Estimates, from a fitted model

# ML-estimated volume per atom [Å³/atom]; ML-estimated Debye characteristic temperature [kelvin]
BBeKO3 11.97 530
PrGaGe2 21.4 270
LiGe2BiO6 [P21] 13.02 350
MnB3H12N 8.72 380
Na2H2C3S2O7F6 12.64 260
EuAg4Sb1.6As0.4 22.1 160
S12Si3Yb2Zn3 21.5 290
NiSrH16Cl4O8 11.01 340
Ag6Cs6As2Se19 30.9 140
Al2H8C5NO5 10.20 370
HoCd2O6P 12.72 370
In2H6Ge5Se11 23.3 160
Fe5IO7 12.97 380
Cu0.69Zn0.31Cr2Se4 20.2 260
YSrC4N7 14.16 390
ZrMgH6 8.25 580